Estimates, from a fitted model

# ML-estimated Debye temperature [kelvin]; ML-estimated bulk modulus B [GPa]; ML-estimated thermal conductivity κ [W/(m K)]; ML-estimated enthalpy of formation from the elements [eV per atom]; ML-estimated maximum zone-centre phonon frequency [cm^-1]
ZrP12Os4 | 510, 199, 6.7, -0.61, 521
Li0.255K0.045TaS2 | 240, 70, 2.60, -1.28, 441
Zr2Ni0.2Fe0.8 | 250, 105, 7.7, -0.22, 222
AsGe2 | 290, 47.9, 12.0, -0.03, 263
Li0.88Nb3O0.1N3.9 | 580, 269, 28.8, -1.29, 669
SrCoO2.35S0.15 | 360, 100, 2.36, -2.23, 759
ordered MgGeP1.5As0.5 | 360, 68, 10.0, -0.39, 400
P12Ru4Sr | 570, 171, 7.4, -0.64, 502
DyGaP | 300, 80, 12.9, -1.10, 317
BiCl5H2K2O | 180, 17.7, 0.481, -1.44, 1412
PSnS2 | 220, 25.1, 1.69, -0.37, 469
Tm0.91Dy0.09Al2 [Fd-3m] | 390, 89, 16.5, -0.51, 335
GeNa2O5Si | 480, 65, 2.83, -2.48, 1058
KZrBaF7 | 280, 38.5, 1.30, -3.93, 574
GeSb | 220, 40.8, 17.5, -0.02, 214
Mg2Cr0.9Y0.1O3 | 760, 161, 7.0, -2.81, 609